Estimated by a model fitted to DFT

We ran surrogate HSE06 on Fe on Al's site next to Fe on Al's site in α-Al2O3 (R-3c) (remark: shallow levels aren't counted) and found that its transition level for 0/-1 relative to the VBM is 4.16 eV.
We ran ML-estimated HSE06 on the first-neighbour pair formed by an interstitial P atom and a single Al atom replacing In in zinc-blende InP and found that its binding energy (positive if they attract) (between neutral defects) is 0.42 eV.
We ran ML-estimated HSE06 on a nearest-neighbor pair of niobium substituting for hafnium and fluorine substituting for oxygen in monoclinic HfO2 and found that its pair binding energy at total charge -2 is 0.27 eV.
We ran ML-predicted HSE06 on the N-on-Al substitution paired with the Lu_Al substitutional defect at nearest-neighbour distance in wurtzite AlN and found that its neutral-state association energy is 0.75 eV.
When Ni on Si's site next to interstitial Mn in silicon is calculated with surrogate HSE06 (remark: shallow levels aren't counted), the energy of the +2/+1 transition below the conduction band bottom is 1.12 eV.
When a single Si atom replacing Sn paired with Nb at a site normally held by Sn at nearest-neighbour distance in rutile SnO2 (P42/mnm) is calculated with estimated HSE06, the neutral complex dissociation energy is 0.23 eV.
We ran ML-predicted HSE06 on the Ta_Si-Fe_i complex in β-Si3N4 (remark: shallow levels aren't counted) and found that its ε(-1/-2) referenced to the valence band edge is 5.28 eV.
We ran surrogate HSE06 on Lu_Si + V_Si complex in the -2 charge state in SiC (3C) and found that its diffusion barrier is 4.15 eV.